Estimates for ideal, clean interfaces

Calculations on HfMo₂(110) [Fd-3m] on top of Pd₃B(001) [Pnma] with surrogate r2SCAN+rVV10 yield a separation work of 4.57 J m⁻².
Calculations on Cu(100) [Fm-3m] on top of Rb₂PtS₂(013) [Immm] with surrogate r2SCAN+rVV10 (remark: this method failed a lab check: work of separation) yield a separation work of 1.23 J m⁻².
Calculations on Fm-3m SrSe(100) on P2/c InTaO4(010) with surrogate r2SCAN+rVV10 yield a separation work of 0.73 J m⁻².
Calculations on La₂O₂S(01-11) [P-3m1] on top of Si(110) [Fd-3m] with surrogate r2SCAN+rVV10 yield a separation work of 1.51 J m⁻².